Surrogate-model predictions for possibly hypothetical materials (not first-principles results):

crystal; symmetry; system; method; diffusion energy barrier [eV]
tetragonal Ti2FeGe4; I4/mmm, No. 139; germanium vacancy diffusion, path: the easiest; ML-r2SCAN on a learned potential's paths; 0.46
triclinic NaGeS2; P-1, No. 2; germanium vacancy diffusion, ion charge: 1, path: the easiest; ML-r2SCAN on a learned potential's paths; 0.82
K2HgCl2F2; Pbam; F migration by the interstitial mechanism, charge: -1, path: the easiest; ML-r2SCAN on a learned potential's paths; 0.29
hexagonal Sn8Be3Ca21Se32; P6_3/mmc, No. 194; calcium vacancy diffusion, ion charge: 2, path: the easiest; ML-r2SCAN+rVV10 on a learned potential's paths; 1.10